Estimates, from a fitted model

Figure 3. Structure of GeNiO<sub>3</sub>, whose ML-estimated highest Γ-point phonon frequency is 735 cm⁻¹.
Zr<sub>0.6</sub>Hf<sub>0.4</sub>Se<sub>2</sub>'s ML-estimated band gap energy is 1.08 electronvolts.
Key facts about CuKSe<sub>4</sub>
• ML-estimated mean atomic volume: 26.2 Å³
Ga<sub>7</sub>Yb<sub>2</sub>Zr<sub>2</sub> has an ML-estimated Young's modulus of approximately 151 GPa.
- F-43m FePrSb: ML-estimated thermal conductivity ~ 4.3 W/(m K)
The ML-estimated band gap of SrSi0.01C1.99O2 is of order 4.2 eV.
Ba<sub>2</sub>CaO<sub>7</sub>Si<sub>2</sub> (C2/c) shows an ML-estimated work function of around 3.34 electron-volts.
Datasheet — Nd0.6Gd1.4TiO5
ML-estimated band gap ........ 3.71 eV
Panel (b): AlH<sub>2</sub>O<sub>5</sub>P, room-temperature ML-estimated refractive index 1.6.
Importantly, the ML-estimated direct band gap of CuO<sub>3</sub>Pt (space group R-3) is 1.56 electron-volts.
The ML-estimated band-gap energy associated with CuS<sub>2</sub>Si is 3.10 electron volts.
Right, the ML-estimated band gap of AuSe<sub>0.4</sub>Te<sub>0.6</sub>FS<sub>3</sub> is 1.35 electron volts.
As for MnV<sub>6</sub>H<sub>20</sub>C<sub>4</sub>Cl<sub>4</sub>O<sub>18</sub> (P-1), its ML-estimated Debye temperature Θ_D is 326 kelvin.
If I recall correctly, Cu<sub>4</sub>Pt (P4<sub>2</sub>/m) has an ML-estimated lattice constant a of 3.198 Å.
Typical ML-estimated total thermal conductivity of Ni<sub>3</sub>Se<sub>2</sub>Tl<sub>2</sub>: 8 W/(m K)
Take the ML-estimated bulk modulus of Bi<sub>4</sub>Co<sub>6</sub>Mg<sub>2</sub>Se<sub>8</sub>Te<sub>9</sub> to be 49.3 GPa.